Estimates for ideal, clean interfaces

K$_{2}$Se (111) covered by YbPd (110) by ML-estimated r²SCAN+rVV10 (remark: this method failed a lab check: work of separation) -> W$_{sep}$ 0.7 J/m^2
Mo (110) covered by ScTe (10-10) by ML-estimated r²SCAN+rVV10 -> W$_{sep}$ 1.53 J/m^2
F-43m AlAs(110) on R-3 CaSnO3(01-12) by ML-estimated r²SCAN+rVV10 -> W$_{sep}$ 1.64 J/m^2
Re (0001)–TiSi$_{2}$ (001) (C49 type) interface by ML-estimated r²SCAN+rVV10 (remark: this method has passed no lab check, and failed one on pairs that react) -> W$_{sep}$ 4.01 J/m^2
CuAu (101)–sinoite-structured Si$_{2}$N$_{2}$O (010) interface by ML-estimated r²SCAN+rVV10 (remark: this method failed its lab check) -> W$_{sep}$ 1.4 J/m^2
Ag$_{2}$SeO$_{4}$ (001) covered by NaNO$_{3}$ (11-20) by ML-estimated r²SCAN+rVV10 -> W$_{sep}$ 0.52 J/m^2
I4/mmm SrGa4(103) on Pm-3m TmAu(111) by ML-estimated r²SCAN+rVV10 -> W$_{sep}$ 2.09 J/m^2
CsICl$_{2}$ (12-32) covered by Bi (0001) by ML-estimated r²SCAN+rVV10 (remark: this method failed a lab check: work of separation) -> W$_{sep}$ 0.24 J/m^2
CaCN$_{2}$ (01-12) covered by Ni (100) by ML-estimated r²SCAN+rVV10 (remark: this method failed a lab check: work of separation) -> W$_{sep}$ 0.99 J/m^2
MnPt (110) covered by NdCd (110) by ML-estimated r²SCAN+rVV10 -> W$_{sep}$ 2.88 J/m^2
A15 W (111) covered by Cd (0001) by ML-estimated r²SCAN+rVV10 -> W$_{sep}$ 2.94 J/m^2
GeSe (100) covered by Ru (10-10) by ML-estimated r²SCAN+rVV10 (remark: this method failed a lab check: work of separation) -> W$_{sep}$ 2.55 J/m^2
trigonal SiO$_{2}$ (01-11) covered by BaZrO$_{3}$ (110) by ML-estimated r²SCAN+rVV10 -> W$_{sep}$ 2.45 J/m^2
MoP (10-10) covered by Sr$_{3}$SnO (100) by ML-estimated r²SCAN+rVV10 -> W$_{sep}$ 2.19 J/m^2
CaH$_{2}$ (100) covered by W$_{2}$C (111) by ML-estimated r²SCAN+rVV10 (remark: this method failed a lab check: work of separation) -> W$_{sep}$ 2.38 J/m^2
Cmcm ZrSi2(010) on P3121 Te(10-10) by ML-estimated r²SCAN+rVV10 (remark: this method failed a lab check: work of separation) -> W$_{sep}$ 2.34 J/m^2